Estimates, from a fitted model

For each compound: ML-estimated formation enthalpy [eV/atom]; ML-estimated thermal conductivity κ [W/(m K)]
HfAlZn2, -0.40, 52
Mg2CoMoO6, -2.33, 3.13
PrSi3, -0.50, 16.8
MnOI (No. 12), -1.33, 2.32
VAg2, 0.16, 22.6
Cu0.7Ag0.3I, -0.34, 0.64
NaHCl2, -1.42, 2.07
Pm2Se3, -2.13, 1.39